ZnCuBiSbO₆ in P2/m
functional: ML-r2SCAN+U and HSE06
electronic permittivity: 4.7

monolayer PbI₂/Co (0001) interface
functional: ML-r2SCAN+rVV10
unrelaxed work of separation: 0.6 J/m²